ML estimates for materials that may not exist (not first-principles results)

crystal  space group  theory  unscreened plasma energy of free electrons [eV]
Pd5WV4  P4/mmm  ML-r2SCAN  3.88